MgAs4 (P41212), La on As's site | ML-r²SCAN with HSE06 band edges (remark: further charges may be stable) | (+/0) thermodynamic transition level above the valence band edge: 0.30 eV
RuNbSb (F-43m, No. 216), hydrogen interstitial (H_i) | ML-r²SCAN with HSE06 band edges (remark: further charges may be stable) | (+/0) thermodynamic transition level above the valence band edge: 1.00 eV
AlAgSe2 (I-42d, No. 122), aluminum-on-silver antisite (Al_Ag) | ML-r²SCAN+rVV10 with HSE06 band edges (remark: further charges may be stable) | (+/0) thermodynamic transition level above the valence band edge: 1.72 eV
TlPS4 (P-1, No. 2), fluorine substitutional on sulfur (F_S) | ML-HSE06 hybrid DFT (remark: further charges may be stable) | (+/0) thermodynamic transition level above the valence band edge: 1.41 eV
BiSbO4 (C2/c, No. 15), carbon substitutional on bismuth (C_Bi) | ML-HSE06 hybrid DFT (remark: further charges may be stable) | (+/0) thermodynamic transition level above the valence band edge: 2.18 eV
PbCaF6 (Fm-3m, No. 225), antimony substitutional on lead (Sb_Pb) | ML-HSE06 hybrid DFT (remark: further charges may be stable) | (+/0) thermodynamic transition level above the valence band edge: 4.96 eV
TaLiO3 (R3c, No. 161), oxygen self-interstitial (O_i) | ML-HSE06 hybrid DFT (remark: further charges may be stable) | (+/0) thermodynamic transition level above the valence band edge: 1.60 eV
Bi2ZnO4 (P21/c), Zn vacancy | ML-DD-RSH-CAM (remark: further charges may be stable) | (+/0) thermodynamic transition level above the valence band edge: 1.37 eV
K3AsSe3 (P2_13, No. 198), arsenic vacancy (V_As) | ML-r²SCAN+rVV10 with HSE06 band edges (remark: further charges may be stable) | (+/0) thermodynamic transition level above the valence band edge: 0.96 eV
MoCrSc4O12 (Pbca, No. 61), scandium self-interstitial (Sc_i) | ML-r²SCAN with HSE06 band edges (remark: further charges may be stable) | (+/0) thermodynamic transition level above the valence band edge: 2.18 eV
HHg2GaSe4 (I-4, No. 82), mercury-on-hydrogen antisite (Hg_H) | ML-r²SCAN+rVV10 with HSE06 band edges (remark: further charges may be stable) | (+/0) thermodynamic transition level above the valence band edge: 0.83 eV
Sr6SeS5 (C2/m, No. 12), fluorine substitutional on sulfur (F_S) | ML-HSE06 hybrid DFT (remark: further charges may be stable) | (+/0) thermodynamic transition level above the valence band edge: 3.34 eV
AlSiSe3 (P-31m, No. 162), fluorine substitutional on selenium (F_Se) | ML-r²SCAN+rVV10 with HSE06 band edges (remark: further charges may be stable) | (+/0) thermodynamic transition level above the valence band edge: 1.42 eV
Sn2CdBeSe4 (P-1, No. 2), cadmium vacancy (V_Cd) | ML-DD-RSH-CAM (remark: further charges may be stable) | (+/0) thermodynamic transition level above the valence band edge: 0.02 eV
AuCa6O8 (I4/mmm, No. 139), iron substitutional on gold (Fe_Au) | ML-r²SCAN with HSE06 band edges (remark: further charges may be stable) | (+/0) thermodynamic transition level above the valence band edge: 0.94 eV
In7GaSe8 (R3m), Se on In's site | ML-HSE06 hybrid DFT (remark: further charges may be stable) | (+/0) thermodynamic transition level above the valence band edge: 0.30 eV
InScF4 (C2/c, No. 15), oxygen substitutional on fluorine (O_F) | ML-HSE06 hybrid DFT (remark: further charges may be stable) | (+/0) thermodynamic transition level above the valence band edge: 0.65 eV
Ge2Ta2O7 (Cmc2_1, No. 36), germanium self-interstitial (Ge_i) | ML-DD-RSH-CAM (remark: further charges may be stable) | (+/0) thermodynamic transition level above the valence band edge: 3.05 eV
stannite-type CdCu2GeTe4, magnesium substitutional on copper (Mg_Cu) | ML-HSE06 hybrid DFT (remark: further charges may be stable) | (+/0) thermodynamic transition level above the valence band edge: 0.68 eV
ordered In0.75Ga0.25P (P-4m2, No. 115), phosphorus-on-indium antisite (P_In) | ML-r²SCAN+rVV10 with HSE06 band edges (remark: further charges may be stable) | (+/0) thermodynamic transition level above the valence band edge: 1.09 eV
Ba4Sb6O19 (I23, No. 197), lanthanum substitutional on barium (La_Ba) | ML-r²SCAN with HSE06 band edges (remark: further charges may be stable) | (+/0) thermodynamic transition level above the valence band edge: 2.67 eV
Cd2MgS3 (Imm2, No. 44), sulfur-on-cadmium antisite (S_Cd) | ML-HSE06 hybrid DFT (remark: further charges may be stable) | (+/0) thermodynamic transition level above the valence band edge: 0.85 eV
RhOF (R-3, No. 148), fluorine-on-oxygen antisite (F_O) | ML-HSE06 hybrid DFT (remark: further charges may be stable) | (+/0) thermodynamic transition level above the valence band edge: 1.59 eV
TiNi2O4 (P4/m, No. 83), aluminum substitutional on nickel (Al_Ni) | ML-DD-RSH-CAM (remark: further charges may be stable) | (+/0) thermodynamic transition level above the valence band edge: 3.38 eV